Rough figures, taken from calculations and perturbed at random

formula & symmetry & case & method & remark & transition level above valence band (+2/0) [eV] \\
\hline
monoclinic HfO2 & P21/c & Al on Hf's site next to Al on Hf's site & approximate HSE & the host may rearrange around Al_Hf–Al_Hf(+2); a lower state of Al_Hf–Al_Hf(+2) may be missing & 0.71 \\